{"compound": "Fe(110) deposited on Sr-ended SrZrO3(101)", "method": "ML-r2SCAN+rVV10 with HSE06 band edges", "φBn [eV]": 1.3}
{"compound": "junction between β-Al1.25In0.25Ga0.5O3 and β-(Al0.75Ga0.25)2O3 on β-Ga2O3(001)", "method": "an ML model of a dielectric-dependent hybrid + SOC", "remark": "this method failed a lab check", "ΔEv (β-Al1.25In0.25Ga0.5O3 relative to β-Al1.5Ga0.5O3) [eV]": 0.1}
{"compound": "monoclinic Ti6Th2N5(001) surface", "space_group": "C2/m, monoclinic", "method": "ML-r²SCAN", "γ_surf [J/m2]": 1.8}
{"compound": "Cu5Zn7", "space_group": "C2/m", "system": "Cu and Zn on each other's sites, charge: 0", "method": "ML-r²SCAN", "E_f (close antisite pair) [eV]": -0.1}
{"compound": "monoclinic Y3MgIn(101) surface", "space_group": "Cm, monoclinic", "method": "ML-r2SCAN+rVV10", "work function Φ [eV]": 3.5}
{"compound": "junction between PbTiO3 and BaTiO3 on PbHf0.75Ti0.25O3(001)", "method": "an ML model of a dielectric-dependent hybrid + SOC", "remark": "this method failed a lab check", "ΔEc (BaTiO3 relative to PbTiO3) [eV]": 0.0}
{"compound": "Rb2HgO2", "space_group": "I4/mmm", "system": "(001) surface, from the bulk band edges", "method": "ML-r2SCAN+rVV10", "ionization potential (IP) [eV]": 3.1}
{"compound": "triclinic C17H12ClNO2", "space_group": "P-1, triclinic", "method": "ML-r2SCAN+rVV10", "effective mass of a hole (m*h) [m0]": 9}
{"compound": "YMg(100) (Pm-3m)/SiS2(010) (Ibam) contact", "method": "ML-r2SCAN+rVV10 with HSE06 band edges", "remark": "this method failed a lab check", "φBn [eV]": 1.8}
{"compound": "Ge(110)/TiSb2 interface", "method": "ML-r²SCAN", "interfacial energy per unit area (γ_int) [J/m2]": 0.9}
{"compound": "monoclinic V3(Sb2S6)2(001) surface", "space_group": "C2, monoclinic", "method": "ML-r2SCAN+rVV10", "work function Φ [eV]": 5.5}
{"compound": "SmMo2BiO9", "space_group": "I4cm", "method": "ML-r²SCAN", "electron effective mass [m0]": 2.0}
{"compound": "amorphous Si0.71Al0.29O1.237N0.412", "method": "ML-r2SCAN with HSE06's shift", "remark": "a learned potential made the glass; this method failed a lab check", "predicted Tauc gap energy ET [eV]": 5.7}
{"compound": "hexagonal Sr4OI6", "space_group": "P63mc, hexagonal", "system": "T = 300 K", "method": "ML-r2SCAN+rVV10", "phonon thermal conductivity of the isotopically pure crystal [W/(m·K)]": 0.6}
{"compound": "amorphous Sn23Ge30Te35Se12", "method": "ML-r2SCAN with HSE06's shift", "remark": "a learned potential made the glass; this method failed a lab check", "predicted Tauc gap energy ET [eV]": 0.4}
{"compound": "a-SiO2/a-HfO2 heterostructure with a ternary oxide interlayer of 75 cation% Lu and 25 cation% Ba", "method": "ML-r²SCAN", "remark": "a learned potential made the glass; this method failed a lab check; the HfO2 is largely crystalline", "Vth shift [V]": -0.58}
{"compound": "monoclinic Ca3Al2P4", "space_group": "C2/c, monoclinic", "system": "silicon replacing phosphorus", "method": "ML-r2SCAN with HSE06 band edges", "remark": "further charges may be stable", "ε(0/-) − Ev [eV]": 0.6}
{"compound": "NiTiO3", "space_group": "R3c", "system": "(11-20) surface", "method": "ML-r2SCAN+U", "ionization potential (IP) [eV]": 6.6}
{"compound": "orthorhombic MgAs2O6", "space_group": "Pbcn, orthorhombic", "system": "arsenic antisite on the magnesium site, growth conditions giving the lowest defect formation energy", "method": "ML-r2SCAN with HSE06 band edges", "remark": "further charges may be stable", "defect formation energy with EF halfway between the VBM and CBM [eV]": 0.6}
{"compound": "orthorhombic CaCu4Ag", "space_group": "Cmmm, orthorhombic", "system": "Ag–Ca antisite pair, charge: 0", "method": "ML-r²SCAN", "E_f (close antisite pair) [eV]": 1.4}
{"compound": "ZnAl6GeP8", "space_group": "Pmn21", "method": "ML-r2SCAN+rVV10", "heat of formation [eV atom⁻¹]": -0.6}
{"compound": "Ti3AlN(100) (Pm-3m) with a CsH(100) (Fm-3m) overlayer", "method": "ML-r2SCAN+rVV10", "remark": "this method failed a lab check", "ideal work of separation [J/m2]": 1.1}
{"compound": "Al3Sc(111) deposited on Mo2C(111)", "method": "ML-r2SCAN+rVV10", "remark": "this method failed a lab check", "ideal work of separation [J/m2]": 3.1}
{"compound": "orthorhombic LaV2B6(114) surface", "space_group": "Immm, orthorhombic", "method": "ML-RPBE", "RPBE ΔE_ads(*C) [eV]": 1.5}
{"compound": "Pd2Rh2Sn", "space_group": "Immm", "method": "ML-r²SCAN", "incompressibility [GPa]": 193}
{"compound": "a-SiO2/a-HfO2 heterostructure with a ternary oxide interlayer of 50 cation% Po and 50 cation% Zr", "method": "ML-r²SCAN", "remark": "a learned potential made the glass; this method failed a lab check; the HfO2 is largely crystalline", "Vth shift [V]": -0.68}
{"compound": "orthorhombic BaIr2O4(100) surface", "space_group": "Pnma, orthorhombic", "method": "ML-r²SCAN", "ionization potential (IP) [eV]": 1.3}
{"compound": "MnAl(001) (P4/mmm) with a LaB6(111) (Pm-3m) overlayer", "method": "ML-r2SCAN+rVV10", "remark": "this method failed a lab check", "ideal work of separation [J/m2]": 2.5}
{"compound": "W(100) (Pm-3n)/Ba2Bi2O5(100) (P21/c) contact", "method": "ML-r2SCAN+rVV10 with HSE06 band edges", "remark": "this method failed a lab check", "φBn [eV]": 0.6}
{"compound": "junction between NaNbO3 and BaSnO3 on PbGeO3(001)", "method": "an ML model of a dielectric-dependent hybrid + SOC", "remark": "this method failed a lab check", "ΔEc (BaSnO3 relative to NaNbO3) [eV]": 0.0}
{"compound": "Li2BeSnS4", "space_group": "Pmn21", "method": "ML-r²SCAN", "electronic part of the relative permittivity (εel)": 4.7}
{"compound": "orthorhombic BaCO3", "space_group": "Pnma, orthorhombic", "method": "ML-r²SCAN", "Tr(κL)/3 of the isotopically pure material at 300 K (BTE, r2SCAN functional) [W/(m·K)]": 2.5}